Rough figures, taken from calculations and perturbed at random

approximate HSE06 run on β-Ga2O3, single Ge atom replacing Ga directly beside substitutional S on the O site finished: ε(+3/+1) above the valence band maximum = 1.27 eV
approximate HSE06 run on α-Al2O3, Ca on Al's site next to interstitial Cu (remark: Ca_Al–Cu_i(+3) may not be converged) finished: transition level above valence band (+3/+2) = 0.75 eV
approximate HSE06 run on baddeleyite-type HfO2, Ti on Hf's site finished: ε(+1/0) referenced to the valence band edge = 0.23 eV
approximate HSE06 run on HfZrO4 (Pc), C substituting for O in the first coordination shell of Ta occupying one Hf site, an ordered alloy finished: E(+3/-1) − E_VBM = 2.89 eV
approximate HSE06 run on zinc-blende InP (F-43m), complex of O replacing a P atom and a vacant In site (remark: O_P–v_In(+2) can rearrange into a lower defect; O_P–v_In can rearrange into a lower defect; the host may rearrange around O_P–v_In(+2)) finished: transition level for +2/0 relative to the VBM = 0.51 eV
approximate HSE06 run on β-Si3N4, B on Si's site finished: transition level above valence band (0/-1) = 0.76 eV
approximate HSE06 run on monoclinic ZrO2, Nb substituting for Zr as a nearest neighbour of one Ca atom in place of a host Zr atom finished: ε(-2/-3) above the valence band maximum = 5.08 eV
approximate HSE06 run on C (Fd-3m), N_C substitutional defect directly beside Al occupying one C site finished: position of the 0/-1 level above the VBM = 4.43 eV